* TaPt3/α-Ga2O3(0001) stack: ML-r2SCAN with HSE06 band edges (remark: this method failed a lab check) electron barrier 0.94 eV